crystal & symmetry & case & theory & result \\
\hline
Nb6MoIr3Rh3 & P21212 & - & ML-DFT-r2SCAN & electrical resistivity times electron MFP 10.3 ×10⁻¹⁶ Ω m² \\
Mg2BaS3 & Fdd2 & (100) surface, from the bulk band edges & ML-DFT-HSE06 & electron affinity (EA) 2.17 eV \\
F$_{6}$SbSrV & P3 & - & ML-r2SCAN+U+rVV10 & c-axis hole effective mass 17.5 m_e \\
CaGaScTi & F-43m & - & ML-DFT-r2SCAN & solar absorptance of an opaque sample 45.4 % \\
CsRaRuF6 & P42nm & - & ML-r2SCANh & atomic volume 19.7 Å³ per atom \\
Cr7Mo & Cmmm & - & ML-DFT-r2SCAN & absorption cross section per particle volume (C$_{abs}$/V) for a small sphere immersed in water, 700 to 1350 nm 2.38 μm²/μm³ \\
Cu$_{2}$O$_{8}$Sn$_{3}$ & C2 & - & ML-DFT-r2SCAN & Curie–Weiss temperature -42 K \\
Co$_{4}$Cu$_{3}$O$_{12}$Sc & Im-3 & - & ML-r2SCAN+U shifted to the HSE06 gap & refractive index at 589 nm 3.28 \\
V$_{3}$W & Fm-3m & - & ML-DFT-r2SCAN & elastic constant C$_{11}$ 305 GPa \\
Co$_{4}$Cu$_{4}$Si$_{3}$Sn & Amm2 & - & ML-DFT-r2SCAN & magnitude of the spin polarisation P at the Fermi energy 0.5 % \\
Cl$_{4}$Cs$_{2}$Mn$_{2}$Np & I4/mmm & - & ML-r2SCAN+U shifted to the HSE06 gap & n(E ⊥ c) at 589 nm 2.17 \\
BaSbSe & P21/c & - & ML-DFT-r2SCAN & longitudinal elastic wave velocity (v$_{l}$) 3.32 km s⁻¹ \\
Fe$_{2}$S$_{4}$Te & P-42m & - & ML-DFT-r2SCAN & cohesive energy E$_{c}$ 3.55 eV per atom \\
Na3TaS4 & Pmmn & at 300 K & ML-DFT-r2SCAN & thermal diffusivity α (lattice only) 0.54 mm²/s \\
BFe$_{2}$RuY & P4/mmm & - & ML-DFT-r2SCAN & v$_{F}$,rms 2.79 ×10⁵ m/s \\
SrBPO5 & P3121 & (10-10) surface, from the bulk band edges & ML-DFT-HSE06 & electron affinity (EA) 1.03 eV \\
AsAuGeZr & P4/nmm & - & ML-DFT-r2SCAN & hydrostatic bulk modulus 122 GPa \\
tetraphosphorus trisulfide & Pnma & - & ML-r2SCAN+rVV10 & Young's modulus 13.8 GPa \\
tetragonal MoB(001)/tetragonal BaTiO$_{3}$(100) interface & - & - & ML-r2SCAN+rVV10 & dipole-induced potential shift at the interface -0.19 eV \\
BaCo$_{3}$Ir & C2/m & - & ML-DFT-r2SCAN & current spin polarisation P 41 % \\
ISSc & R-3m & at 300 K & ML-r2SCAN+rVV10 & polycrystalline lattice thermal conductivity (100 nm grain size) 2.85 W/m-K \\
NaTh6Te11 & Pbcn & - & ML-r2SCAN+rVV10 & cohesive energy including spin-orbit coupling 4.84 eV per atom \\
C$_{6}$Hf$_{5}$Zr & C2/m & - & ML-DFT-r2SCAN & net magnetization 0.000 μ_B/atom \\
As$_{2}$BaO$_{8}$Zr & C2/m & - & ML-DFT-r2SCAN & elastic constant C$_{12}$ 32 GPa \\